Estimates, from a fitted model

# ML-estimated forbidden gap [eV]; ML-estimated melting temperature [kelvin]; ML-estimated heat conductivity [W/(m K)]; ML-estimated Debye temperature θ_D [kelvin]; ML-estimated electronic dielectric constant
Na3EuAgTeS2 = 2.1 1202 1.17 219 4.79
Cu₃LiSmTe₄ = 0.9 1208 1.05 203 9.5
YMn₀.₉₅Cu₀.₀₅O₃ = 1.4 2046 3.28 505 5.2
Na₂CdSiSe₄ = 2.7 1069 0.76 201 5.2
ScNb2NO5 = 2.5 1908 3.12 538 6.1
Cu₅K₂O₁₄Si₄ = 2.8 1435 3.77 426 3.06
Cd₀.₉₄Hg₀.₀₆Se = 1.5 1427 3.05 179 6.4
Li₃Tm₃GaSb₂P₃ = 0.8 1532 1.95 299 10.7